Q: What does ML-DFT-HSE06 give for Ge vacancy in BeGeAsP (space group I212121) (remark: further charges may be stable)?
A: The transition level above valence band (+1/0) is 0.2 eV.